Estimated by a model fitted to DFT

MoP (10-11) [P-6m2] on CoGa3 (111) [P42/mnm]
functional: ML-predicted r2SCAN+rVV10
W_sep: 2.67 J/m^2

Im-3m Li(111) on P63/mmc V2GaC(0001)
functional: ML-predicted r2SCAN+rVV10
W_sep: 2.29 J/m^2

Bi (01-12) [R-3m] on Ca2Ge (100) [Pnma]
functional: ML-predicted r2SCAN+rVV10
remark: this method failed a lab check: work of separation
W_sep: 1.04 J/m^2

Fe2B (101) [I4/mcm] on Ti3InN (100) [Pm-3m]
functional: ML-predicted r2SCAN+rVV10
W_sep: 3.96 J/m^2

K2SnCl6 (100) [Fm-3m] on CuBS2 (101) [I-42d]
functional: ML-predicted r2SCAN+rVV10
W_sep: 0.38 J/m^2

ScB2 (0001) [P6/mmm] on Hf (0001) [P63/mmc]
functional: ML-predicted r2SCAN+rVV10
W_sep: 8.5 J/m^2

Nb2AlC (0001) [P63/mmc] on Ti8C5 (0001) [R-3m]
functional: ML-predicted r2SCAN+rVV10
W_sep: 5.98 J/m^2

NiSi2 (110) [Fm-3m] on In (001) [I4/mmm]
functional: ML-predicted r2SCAN+rVV10
W_sep: 1.24 J/m^2

Ti3InN (100) [Pm-3m] on AgScO2 (01-12) [R-3m]
functional: ML-predicted r2SCAN+rVV10
remark: this method failed a lab check: work of separation
W_sep: 2.21 J/m^2

NbAu2 (11-20) [P6/mmm] on InSe (0001) [P-6m2]
functional: ML-predicted r2SCAN+rVV10
remark: this method failed a lab check: work of separation
W_sep: 0.91 J/m^2

Ti5Si3 (10-10) [P63/mcm] on Mg (10-11) [P63/mmc]
functional: ML-predicted r2SCAN+rVV10
W_sep: 2.52 J/m^2

Pb (100) [Fm-3m] on W (100) [Im-3m]
functional: ML-predicted r2SCAN+rVV10
W_sep: 2.78 J/m^2